1. tetragonal Ga$_2$HfN$_3$ (I4/mmm, tetragonal): ML-r2SCAN imaginary dielectric function ε$_2$ (interband only) at 0.75 eV 2.8
2. InV3Al9 (C2/m): ML-r2SCAN imaginary dielectric function ε$_2$ (interband only) at 0.75 eV 43
3. monoclinic Ag$_2$Au$_3$Ga (C2/c, monoclinic): ML-r2SCAN imaginary dielectric function ε$_2$ (interband only) at 0.75 eV 67
4. trigonal La$_9$Zn$_4$Cu$_2$Sn$_{21}$ (P3m1, trigonal): ML-r2SCAN imaginary dielectric function ε$_2$ (interband only) at 0.75 eV 58